According to ML-r2SCAN with hybrid band edges, single-layer MoSe2 with a Nd0.6Sc0.4O1.5 overlayer (remark: a learned potential made the glass; this method failed a lab check; 4f levels left out) has a CBO (insulator relative to the semiconductor) of 3.11 eV.

According to ML-r2SCAN+rVV10 with HSE06 band edges, the 1T-TaSe2/single-layer BiOI contact (remark: this method failed a lab check) has an electron Schottky barrier of 0.20 eV.

According to ML-r2SCAN+rVV10, Fe2Te5RhW14 in P4/mmm, No. 123 has a shear modulus of 57 GPa.

At the ML-r2SCAN+rVV10 level, the (131) surface of Zr6S5 in C2/m shows a work function φ of 3.20 eV.

At the ML-r2SCAN+rVV10 with HSE06 band edges level, hexagonal GaN(10-10) covered by rhombohedral InSe(0001) shows a band offset VBM(film) − VBM(substrate) of 0.58 eV.

According to ML-r2SCAN+U+rVV10, ordered VMo0.875W0.125O5 in R3, No. 146 (remark: without LO-TO splitting) has a highest Γ-point phonon frequency of 1004 cm⁻¹.

At the ML-HSE06 + SOC level, the AlAs0.5Sb0.5–Cd0.125Mg0.875Se heterointerface, strained to InP (001) (remark: this method failed a lab check) shows a band offset CBM(second layer) − CBM(first layer) of -0.27 eV.

At the ML-r²SCAN level, Sr7Al6Zn3In3Ga in P4/mbm shows a plasma frequency ω_p of 2.77 eV.